# Estimates from a network trained on simulations for known or invented materials (not calculations)

Q: What does ML-r²SCAN+U+rVV10 shifted to the HSE06 gap give for NiAtBr [P63mc]?
A: The long-wavelength birefringence is 0.128.

Q: What does ML-r²SCAN shifted to the HSE06 gap give for monoclinic Si(PO4)(OH) [C2/c]?
A: The long-wavelength birefringence is 0.0211.

Q: What does ML-r²SCAN+rVV10 shifted to the HSE06 gap give for triclinic C11H10Cl2Br2NiO [P-1]?
A: The long-wavelength birefringence is 0.183.

Q: What does ML-r²SCAN+rVV10 shifted to the HSE06 gap give for triclinic C20H22F6S2P [P-1]?
A: The long-wavelength birefringence is 0.45.

Q: What does ML-r²SCAN+rVV10 shifted to the HSE06 gap give for C8H14NiN4O6 [P-1]?
A: The long-wavelength birefringence is 0.29.

Q: What does ML-r²SCAN shifted to the HSE06 gap give for orthorhombic Ba4Mn2Ga3S6F12 [Pnma]?
A: The long-wavelength birefringence is 0.174.

Q: What does ML-r²SCAN+U shifted to the HSE06 gap give for VMoO5F [P31m]?
A: The long-wavelength birefringence is 0.218.

Q: What does ML-r²SCAN+rVV10 shifted to the HSE06 gap give for rhombohedral FrRbTl3B2Cl11 [R-3m]?
A: The long-wavelength birefringence is 0.0118.